Learned estimates of DFT results for materials that may not exist (not simulated directly)

Compound; Symmetry; System; Method; Remark; Result
Be in Al at 750 K; -; -; ML-r²SCAN; -; free energy of segregation to grain boundaries -0.4 eV
DyHfN₂I; P3m1; -; ML-r²SCAN; -; mean lattice thermal conductivity with one isotope of each element at 300 K by the Boltzmann equation in r2SCAN 10 W/(m K)
Ce₃(PO₄)₄; P1̄; -; ML-r²SCAN+U; without LO-TO splitting; highest zone-center phonon frequency 1155 cm-1
ZnLu2O4; Fd-3m; temperature: 300; ML-r²SCAN; -; mean lattice thermal conductivity with one isotope of each element at 300 K by the Boltzmann equation in r2SCAN 10 W/(m K)
V(110) on MgWO4(010) (wolframite structure); -; -; ML-r²SCAN+rVV10 with HSE06 band edges; -; electron barrier 0.5 eV
Th₂SnP₃; P4̄m2; -; ML-r²SCAN; -; plasma frequency 4.0 eV
TbOBr; R-3m; -; ML-r²SCAN; -; static dielectric constant 9
K₂Sc₂Sn₂Ge₈Se₁₃; I4̄; -; ML-r²SCAN; -; bulk modulus 25 GPa
Mn4Co9Ag2Se15S; Pnma; -; ML-r²SCAN+rVV10; -; plasma frequency 0.9 eV
TiSi₂/CdZnTe₂ (001) interface; -; -; ML-r²SCAN; -; interface energy 1.0 J/m²
TiN(001) on HfO2(−111) (baddeleyite structure); -; -; ML-r²SCAN+rVV10 with HSE06 band edges; -; electron barrier 1.3 eV
amorphous Se-S-As (39 at.% S and 18 at.% As, balance Se); -; -; ML-HSE; a learned potential made the glass; estimated gap without tail states 2.5 eV
Y₃ScO₆; Cmc2₁; at a temperature of 300 K; ML-r²SCAN; -; isotopically pure lattice thermal conductivity 4 W/(m K)
LaP; Fm3̄m; (100) surface plane; an ML model of the study of adsorption in HSE06+D4 (starting from r²SCAN's structures); -; adsorption energy of H by HSE06+D4 0.4 eV
KBaBiHgO₆; I4̄m2; -; ML-r²SCAN; without LO-TO splitting; highest zone-center phonon frequency 652 cm-1
Ga₇Ni₂Bi₃Sb; Amm2; -; ML-r²SCAN+rVV10; -; bulk modulus 66 GPa
post-perovskite CaIrO₃; -; vacancy-mediated Ca self-diffusion, path: the easiest; ML-r²SCAN on a learned potential's paths; -; migration barrier 1.3 eV
TaMoN/6H-SiC (0001) interface; -; -; ML-r²SCAN with HSE06 band edges; this method failed a lab check; electron barrier 0.9 eV
Ba2H3Br; P-3m1; (01-12) surface; ML-r²SCAN; -; ionization energy 4.3 eV
LaHf6Zn10Si2Au3; C2/m; -; ML-PBEsol + spin-orbit coupling; -; phonon-limited resistivity at 300 K 68 μΩ cm
amorphous SiBON (27.6 at.% Si, 9.7 at.% B, 48.9 at.% O and 13.8 at.% N); -; -; ML-r²SCAN with HSE06's shift; "a learned potential made the glass; this method failed a lab check"; estimated Tauc gap 5.7 eV
Ti₂In₅/c-BN (001) interface; -; -; ML-r²SCAN with HSE06 band edges; this method failed a lab check; electron barrier 2.9 eV
Zn₄Se₃Cl₂; Pmn2₁; -; ML-HSE; -; estimated band gap 2.9 eV
tetragonal K₂PtCl₄ (001) grown on fcc Cu (100), coincidence cell 2; -; -; ML-r²SCAN+rVV10; this method failed a lab check; work of separation 0.3 J/m²